Learned estimates of DFT results for possibly hypothetical materials (not first-principles results).

When tetragonal As2CS (space group No. 122) is calculated with ML-r2SCAN, the total (electronic + ionic) dielectric constant is 12.0. When monoclinic In3SbSe6 (space group No. 11) is calculated with ML-r²SCAN+rVV10, the total (electronic + ionic) dielectric constant is 36.7. We ran ML-HSE06 on palmierite-type barium orthophosphate and found that its total (electronic + ionic) dielectric constant is 14.0. We ran ML-r2SCAN on Sr2AlCu3S5 (space group I-4) and found that its total (electronic + ionic) dielectric constant is 14.3. We ran ML-r²SCAN+U and HSE06 on Mg2MnSb4Pd2WO20 (space group P1) and found that its total (electronic + ionic) dielectric constant is 13.9. We ran ML-r²SCAN and r²SCAN+rVV10 on Li4PdP2S8 (space group P-1) and found that its total (electronic + ionic) dielectric constant is 8.5. We ran ML-r²SCAN+U and HSE06 on monoclinic K2AcPuO6 (space group No. 14) and found that its total (electronic + ionic) dielectric constant is 15.0. We ran ML-r²SCAN+U, with HSE06's ε∞ on KGe2V3O9 (space group P63/mmc) and found that its total (electronic + ionic) dielectric constant is 9.9.